InGa3As4 in I-42m, (103) surface; ML-DFT-r2SCAN; ionization potential 5.11 eV
trilithium arsenide in Fm-3m, (111) facet; ML-DFT-r2SCAN; ionization potential 2.91 eV